{"compound": "Ir(111) in contact with MgF2(110) (rutile structure)", "method": "ML-r2SCAN+rVV10", "remark": "this method failed a lab check", "interfacial work of adhesion (bounded above by 2γ of the metal) [J m⁻²]": 0.57}
{"compound": "Bi(0001) in contact with NaCl(001) (rock salt structure)", "method": "ML-r2SCAN+rVV10", "remark": "this method failed a lab check", "interfacial work of adhesion (bounded above by 2γ of the metal) [J m⁻²]": 0.209}
{"compound": "RuAl(110) in contact with PbWO4(001) (scheelite structure)", "method": "ML-r2SCAN+rVV10", "remark": "this method failed a lab check", "interfacial work of adhesion (bounded above by 2γ of the metal) [J m⁻²]": 1.00}
{"compound": "Cu(001) on Ti-ended Ti2GaC(0001) (211 MAX structure)", "method": "ML-r2SCAN+rVV10", "remark": "this method failed a lab check", "interfacial work of adhesion (bounded above by 2γ of the metal) [J m⁻²]": 4.07}
{"compound": "Sb(0001) in contact with MoB2(10−14) (rhombohedral MoB2 structure)", "method": "ML-r2SCAN+rVV10", "remark": "this method failed a lab check", "interfacial work of adhesion (bounded above by 2γ of the metal) [J m⁻²]": 0.59}
{"compound": "Os(0001) on TaSi2(11−21) (C40 structure)", "method": "ML-r2SCAN+rVV10", "remark": "this method failed a lab check", "interfacial work of adhesion (bounded above by 2γ of the metal) [J m⁻²]": 4.86}
{"compound": "Sb(0001) on CaWO4(112) (scheelite structure)", "method": "ML-r2SCAN+rVV10", "remark": "this method failed a lab check", "interfacial work of adhesion (bounded above by 2γ of the metal) [J m⁻²]": 0.294}
{"compound": "Cr(110) on B-ended ZrB2(0001) (aluminium diboride structure)", "method": "ML-r2SCAN+rVV10", "remark": "this method failed a lab check", "interfacial work of adhesion (bounded above by 2γ of the metal) [J m⁻²]": 5.8}
{"compound": "Re(0001) in contact with Nb2C(0001) (anti-CdI2 structure)", "method": "ML-r2SCAN+rVV10", "remark": "this method failed a lab check", "interfacial work of adhesion (bounded above by 2γ of the metal) [J m⁻²]": 5.6}
{"compound": "Re(0001) in contact with Mg-terminated KMgF3(001) (cubic perovskite structure)", "method": "ML-r2SCAN+rVV10", "remark": "this method failed a lab check", "interfacial work of adhesion (bounded above by 2γ of the metal) [J m⁻²]": 0.52}
{"compound": "Ba(110) in contact with BaO-terminated BaTiO3(001) (cubic perovskite structure)", "method": "ML-r2SCAN+rVV10", "remark": "this method failed a lab check", "interfacial work of adhesion (bounded above by 2γ of the metal) [J m⁻²]": 0.68}
{"compound": "Os(0001) in contact with La2SiO5(100) (X1 oxyorthosilicate structure)", "method": "ML-r2SCAN+rVV10", "remark": "this method failed a lab check", "interfacial work of adhesion (bounded above by 2γ of the metal) [J m⁻²]": 1.08}